# Neural-network predictions (not simulated directly)

[ML-r2SCAN+rVV10 with HSE06 band edges] Pmmn CuTe(001) on Fm-3m PbTe(100) (remark: this method failed a lab check): electron barrier = 0.35 eV
[ML-r2SCAN+rVV10 with HSE06 band edges] Ta2C(01-11) (P-3m1) on a V2MoO8(010) (Cmm2) substrate (remark: this method failed a lab check): electron barrier = -0.13 eV
[ML-r2SCAN+rVV10 with HSE06 band edges] Ti(0001) (P63/mmc) on a PbPo(100) (Fm-3m) substrate (remark: this method failed a lab check): electron barrier = -0.20 eV
[ML-r2SCAN+rVV10 with HSE06 band edges] P63/mmc Tb(10-10) on Fm-3m BaTe(100) (remark: this method failed a lab check; 4f levels left out): electron barrier = 0.07 eV
[ML-r2SCAN+rVV10 with HSE06 band edges] Zr3Si(100) (P42/n) on an InF3(0001) (R-3c) substrate (remark: this method failed a lab check): electron barrier = 0.09 eV
[ML-r2SCAN+rVV10 with HSE06 band edges] V3B4(001) (Immm) on a CdSnP2(110) (I-42d) substrate (remark: this method failed a lab check): electron barrier = 0.43 eV
[ML-r2SCAN+rVV10 with HSE06 band edges] Sb(0001) (R-3m) on a SnO2(101) (P42/mnm) substrate (remark: this method failed a lab check): electron barrier = -0.11 eV
[ML-r2SCAN+rVV10 with HSE06 band edges] Cu(100) (Fm-3m) on a Cu3TaTe4(110) (P-43m) substrate (remark: this method failed a lab check): electron barrier = 0.69 eV
[ML-r2SCAN+rVV10 with HSE06 band edges] P63/mmc TaS2(0001) on R3c LiNbO3(11-20) (remark: this method failed a lab check): electron barrier = 2.52 eV
[ML-r2SCAN+rVV10 with HSE06 band edges] CoPt(100) (P4/mmm) on a Ga2O3(100) (C2/m) substrate (remark: this method failed a lab check): electron barrier = 0.28 eV
[ML-r2SCAN+rVV10 with HSE06 band edges] Ca(111) (Fm-3m) on a Sb2Se3(100) (Pnma) substrate (remark: this method failed a lab check): electron barrier = 0.30 eV
[ML-r2SCAN+rVV10 with HSE06 band edges] P63/mmc Ti2AlN(0001) on R-3 NiTiO3(0001) (remark: this method failed a lab check): electron barrier = 0.64 eV
[ML-r2SCAN+rVV10 with HSE06 band edges] PdTe2(0001) (P-3m1) on a ZrO2(11-1) (P21/c) substrate (remark: this method failed a lab check): electron barrier = 2.22 eV
[ML-r2SCAN+rVV10 with HSE06 band edges] Nb3Sn(110) (Pm-3n) on a MgCN2(01-12) (R-3m) substrate (remark: this method failed a lab check): electron barrier = 1.71 eV
[ML-r2SCAN+rVV10 with HSE06 band edges] Mo3Si(100) (Pm-3n) on a LaCuO2(01-12) (R-3m) substrate, coincidence cell 2 (remark: this method failed a lab check): electron barrier = 1.39 eV
[ML-r2SCAN+rVV10 with HSE06 band edges] Ta(100) (Im-3m) on a BaF2(101) (P42/mnm) substrate (remark: this method failed a lab check): electron barrier = 1.61 eV
[ML-r2SCAN+rVV10 with HSE06 band edges] LaS(100) (Fm-3m) on a BaSrTi2O6(100) (I4mm) [perovskite (110)] substrate (remark: this method failed a lab check): electron barrier = 0.05 eV
[ML-r2SCAN+rVV10 with HSE06 band edges] VN(100) (Fm-3m) on a CuI(10-10) (P63mc) substrate (remark: this method failed a lab check): electron barrier = 1.47 eV
[ML-r2SCAN+rVV10 with HSE06 band edges] In(101) (I4/mmm) on a KCuO2(110) (Cmcm) substrate (remark: this method failed a lab check): electron barrier = 0.38 eV
[ML-r2SCAN+rVV10 with HSE06 band edges] Tl(10-10) (P63/mmc) on a HfZrO4(001) (P21) [ferroelectric hafnia (100)] substrate (remark: this method failed a lab check): electron barrier = 1.15 eV
[ML-r2SCAN+rVV10 with HSE06 band edges] Ir(110) (Fm-3m) on a LaCrO3(100) (Pnma) substrate (remark: this method failed a lab check): electron barrier = 2.53 eV
[ML-r2SCAN+rVV10 with HSE06 band edges] DyH2(111) (Fm-3m) on a Cu3TaTe4(100) (P-43m) substrate (remark: this method failed a lab check; 4f levels left out): electron barrier = 0.33 eV
[ML-r2SCAN+rVV10 with HSE06 band edges] HoRh(100) (Pm-3m) on a LiF(100) (Fm-3m) substrate (remark: this method failed a lab check; 4f levels left out): electron barrier = 4.75 eV
[ML-r2SCAN+rVV10 with HSE06 band edges] Al(111) (Fm-3m) on a SrCaSn(100) (Pnma) substrate, coincidence cell 3 (remark: this method failed a lab check): electron barrier = 0.46 eV